formula; symmetry; case; functional; remark; result
triclinic Sb2SiS5; P-1; (113) surface; ML-r²SCAN+rVV10; -; VBM depth below vacuum 6.0 eV
FeBr2 in bilayer form; -; -; ML-r²SCAN+rVV10; this method failed a lab check; work of separation W_sep 0.21 J/m^2
orthorhombic barium monotelluride; Pnma; Va_Te⁰ center, Te-rich conditions; ML-r²SCAN+rVV10; -; formation energy E_f 4.3 eV
Na2Al6Ga2Te10Se3; P-1; Na vacancy, in the growth that favours it most; ML-r²SCAN+rVV10 with HSE06 band edges; further charges may be stable; energy of defect formation with the Fermi level at the gap centre 0.2 eV
monoclinic Yb2MnFeO6; P2_1/c; -; ML-DFT-r2SCAN; -; predicted energy band gap 0.0 eV
monoclinic Li2BaMgTe3; C2/m; Va_Mg⁰ center, Mg-rich conditions; ML-DFT-r2SCAN; -; formation energy E_f 3.7 eV
CsZnIn2P3; Ama2; (010) surface; ML-DFT-r2SCAN; -; surface energy σ 0.5 J/m^2
tetragonal LaCu2GaGe; P4/nmm; (104) surface; ML-DFT-r2SCAN; -; surface energy σ 1.2 J/m^2
amorphous Si72Ca19Y9 oxynitride with 50% N; -; -; ML-DFT-r2SCAN; a learned potential made the glass; ε(0) 10
trigonal Cu2HgO3; P-3m1; Na_i center; an ML model of the study of a defect (r²SCAN, against HSE06's band edges, with one trapped carrier's self-interaction removed); further charges may be stable; defect formation enthalpy at mid-gap EF under the growth conditions most favourable to the defect 1.4 eV
monoclinic K2Zr3O6(O2); C2/m; -; ML-DFT-HSE06; -; total (electronic + ionic) dielectric constant 12
amorphous Si0.9Ti0.1O1.71N0.19 on Si3Ge; -; -; ML-r²SCAN with hybrid band edges; "a learned potential made the glass; this method failed a lab check"; electron barrier height 2.2 eV
rhombohedral Al3Sb3As2S6; R-3; (01-12) surface; ML-r²SCAN+rVV10; -; surface energy σ 0.5 J/m^2
interface of InAs with In0.1875Ga0.8125P0.25Sb0.75, (001) orientation, at the in-plane lattice constant of GaSb; -; -; ML-HSE06+SOC; this method failed a lab check; valence band step from In0.1875Ga0.8125P0.25Sb0.75 to InAs -0.5 eV
orthorhombic neodymium(III) tungstate; Pbcn; -; ML-DFT-r2SCAN; -; total (electronic + ionic) dielectric constant 5.9
CoSi on AlN(0001); -; -; ML-r²SCAN with HSE06 band edges; this method failed a lab check; electron Schottky barrier 2.5 eV
rhombohedral Na8CeO6; R-3; (2-1-16) surface; ML-DFT-r2SCAN; -; surface energy σ 0.5 J/m^2
a-ZrO2/Ru3Mo interface; -; -; ML-DFT-r2SCAN; a learned potential made the glass; unrelaxed work of separation 2.3 J/m^2
orthorhombic SrCu3In3; Pmmn; -; ML-DFT-r2SCAN; -; E_form -0.2 eV/atom
a-SiO2/Zn3Au interface; -; -; ML-DFT-r2SCAN; a learned potential made the glass; unrelaxed work of separation 0.2 J/m^2
triclinic Na2InAlSe4; P1; -; ML-DFT-HSE06; -; optical permittivity ε_opt 4.6
Fe–Cr–Si–B glass (46 at.% Fe, 22 at.% Cr, 4 at.% Si and 28 at.% B); -; -; ML-DFT-r2SCAN; "a learned potential made the glass; the modulus is about 15% above a fully relaxed glass's"; Young's modulus 191 GPa
triclinic Sc2LiAsO4; P-1; -; ML-DFT-r2SCAN; -; shear modulus 51 GPa
amorphous tellurium lanthanum oxide (La/(Te+La) = 0.18); -; -; ML-r²SCAN+rVV10; a learned potential made the glass; Young's modulus 44 GPa